At the ML-r2SCAN meta-GGA level, amorphous SiO2/HfO2 with an oxide layer of 50% Lu and 50% Dy, at 3.6×10¹⁴ cations/cm² (remark: a learned potential made the glass; this method failed a lab check; the HfO2 is largely crystalline) shows a threshold voltage shift of -0.308 V.